compound; symmetry; method; ε_s
Sr2TeF2; I4/mmm; ML-r2SCAN and r2SCAN+rVV10; 10.9
YMg3TlTe5S; P21/c; ML-r2SCAN and r2SCAN+rVV10; 17.2